Estimates, from a fitted model

For each compound: ML-estimated band gap [electronvolts]; ML-estimated average atomic volume [Å³]; ML-estimated Debye temperature θ_D [K]
Al$_{0.4}$Ga$_{0.6}$As: 1.94 22.6 352
Bi$_2$SeO$_{11}$Cl$_2$: 4.30 15.01 232
Sr$_{4.9}$Hg$_{2.1}$Cl$_2$O$_3$: 2.45 23.8 218
SrH4Se2O5: 4.29 12.66 276
Rb$_{0.43}$K$_{0.57}$FeS$_2$: 1.28 25.7 225
Cu$_{0.04}$Ag$_{1.96}$Se: 0.37 20.2 156
Cu$_2$As$_2$H$_4$CO$_7$: 3.12 11.36 290
Co$_3$Cu$_2$S$_5$: 0.40 15.64 339